Estimates for ideal, clean interfaces

We ran estimated r2SCAN+rVV10 on cubic HfRu(110) on top of orthorhombic Pd2B(110) and found that its work of separation is 3.6 J/m².